| crystal | space group | theory | resistivity at 300 K [μΩ cm] |
|---|---|---|---|
| Sc<sub>2</sub>TiNbCaIn | P4/mmm | ML-r²SCAN | 83 |
| LaYBePd<sub>6</sub> | Cmmm | ML-r²SCAN | 14 |
| Be<sub>4</sub>Al<sub>8</sub>Pd<sub>3</sub>Au<sub>3</sub> | Fm-3m | ML-r²SCAN | 13 |
| PrSnGa | Cmcm | ML-r²SCAN | 28 |
| ThAl<sub>3</sub>V<sub>3</sub>Ge<sub>3</sub>B<sub>4</sub> | P-43m | ML-GGA-PBEsol | 47 |
| SrNiGe | P4/nmm | ML-r²SCAN | 40 |
| ScTe | P63/mmc | ML-r²SCAN | 59 |
| MoTc<sub>6</sub>Ge | P4/mmm | ML-GGA-PBEsol | 29 |
| Sr<sub>4</sub>Co<sub>5</sub>Ge<sub>5</sub> | Cmcm | ML-GGA-PBEsol | 105 |
| Tb<sub>2</sub>MgSn<sub>2</sub>H | P4/mbm | ML-r²SCAN | 48 |
| Hf<sub>6</sub>Ni<sub>4</sub>Te<sub>2</sub>Se<sub>3</sub> | R3m | ML-PBEsol+SOC | 97 |
| BaLaMg<sub>2</sub>Rh | P4/mmm | ML-GGA-PBEsol | 43 |